monoclinic Bi4SiSeS2 [P2/m] by ML-r2SCAN+rVV10 => D(EF) 0.257 per eV per atom
monoclinic Ca6Mg21Pt13 [C2/c] by ML-r2SCAN => D(EF) 0.336 per eV per atom
monoclinic Ta4V3 [P2_1/m] by ML-r2SCAN => D(EF) 0.97 per eV per atom
monoclinic La9Mg9Mn2CuPd6 [P2] by ML-r2SCAN => D(EF) 0.673 per eV per atom
orthorhombic Fe3Mn4 [Immm] by ML-r2SCAN => D(EF) 0.616 per eV per atom
K2Al7Ge [P-4m2] by ML-r2SCAN => D(EF) 0.233 per eV per atom
orthorhombic HgGeSe [Cmme] by ML-r2SCAN+rVV10 => D(EF) 0.122 per eV per atom
orthorhombic Mg3RhAg [Cmcm] by ML-r2SCAN => D(EF) 0.376 per eV per atom